Rough figures, taken from calculations and perturbed at random.

For Y on Al's site next to a vacancy of N in wurtzite AlN (P63mc) (remark: at or just beyond a band edge in HSE06), the transition level above valence band (-2/-3) at the approximate HSE06 hybrid DFT level of theory is about 5.05 eV.
The free energy of segregation to grain boundaries obtained with approximate r2SCAN meta-GGA for the Pd(S) alloy at 700 K is about -1.02 eV.
In this work, the binding energy (positive if they attract) (C_O(+1) + F_i(-1) → C_O–F_i(0)) for the C–F complex (C_O–F_i) in monoclinic HfO2 (remark: C_O–F_i can rearrange into a lower defect; F_i can rearrange into a lower defect) at the approximate HSE06 hybrid DFT level is about 1.7 eV.
Within the approximate r2SCAN+rVV10 with HSE06 band edges approximation, the valence offset (film less substrate) for cubic GaP(110) grown on orthorhombic LaCrO3(001) takes the value 1.65 eV.
Within approximate HSE06 hybrid DFT, the transition level below conduction band (+2/-1) for C on N's site next to Ca on Ga's site in wurtzite GaN (P63mc) comes to about 2.63 eV.
